MgFeCr4O8 (Cm, #8) by ML-r2SCAN+U (remark: without LO-TO splitting) → highest zone-center phonon frequency 679 cm⁻¹